# Machine-learning estimates for materials that may not exist

We ran ML-r2SCANh on orthorhombic Np₃O₃F₆·H₂O (Cmm2) and found that its high-frequency dielectric constant ε_∞ is 3.21. When a Cr₂AlC (0001) [P6₃/mmc] contact to Al₂O₃ (100) [C2/m] is calculated with ML-r2SCAN+rVV10 with HSE06 band edges (remark: this method failed a lab check), the electron barrier height is 1.80 eV.